## In4Si3Se3S7 (C2/m)
ML-r²SCAN+rVV10 results
mean electron mass: 0.56 m_e

## RbBaPuO4 (I4mm)
ML-r²SCAN+U results
mean electron mass: 9.5 m_e

## CdO2 (Pa-3)
ML-DFT-r2SCAN results
mean electron mass: 2.03 m_e

## MnPbV2O6 (P1)
ML-r²SCAN+U results
mean electron mass: 5.4 m_e

## Sr2CrAlO5 (Cmc2_1)
ML-r²SCAN+U results
mean electron mass: 2.50 m_e

## Ga3AlN4 (P-43m)
ML-DFT-r2SCAN results
mean electron mass: 0.227 m_e

## TlCuAl2S4 (Pc)
ML-r²SCAN, without spin-orbit coupling, over all directions results
mean electron mass: 0.55 m_e

## Ag6CaF8 (R-3)
ML-DFT-r2SCAN results
mean electron mass: 0.54 m_e

## Rb6TaAg3Sb2Se12 (P-1)
ML-r²SCAN+rVV10 results
mean electron mass: 1.59 m_e

## PbCaCoO4 (Imma)
ML-r²SCAN+U results
mean electron mass: 0.41 m_e

## KHC4O4F2 (Pbcm)
ML-r²SCAN+rVV10 results
mean electron mass: 4.2 m_e

## Cs2NbCl6 (Fm-3m)
ML-r²SCAN+rVV10 results
mean electron mass: 4.3 m_e